Please note that all values here are machine-learned estimates of the indicated method's results, not actual calculations or measurements. Some random noise has been added.

The total binding energy (energy released on assembling the neutral cluster from isolated neutral defects) obtained with estimated HSE06 for a vacant site bordered by two Sb and one P in substitutional positions in Si (Fd-3m) is 4.9 eV.
For the C interstitial at the boundary between Si(001) and a film of AuSn (remark: an idealized interface), estimated r2SCAN gives the interface segregation energy as -1.3 eV.
For the defect-pair binding energy of an interstitial Al atom as a nearest neighbour of one Fe atom in an interstitial position in Ge (Fd-3m) (remark: all defects neutral), estimated HSE06 yields 1.86 eV.
Result for zinc-blende AlAs containing an interstitial Ti atom and substitutional Na on the Al site as nearest neighbours, estimated HSE06 level, binding energy (neutral pair relative to its separate neutral parts, positive if bound): 3.4 eV.
Q: What is the estimated r2SCAN+rVV10 relaxed separation work (lower of the values for leaving the impurity on the film or on the substrate) for lithiophosphate-type Li3PO4(110) covered first with 1.25 ML of Mn and then with Sn(100) (remark: this method failed a lab check: a work of adhesion's change between two substrates)? A: 0.5 J/m².
The entry for Os on Si(111) with an extra Ti atom between lattice sites at the interface (remark: an idealized interface) records the estimated r2SCAN segregation energy (best interface site versus semiconductor bulk, negative values favour pile-up) as -2.3 eV.
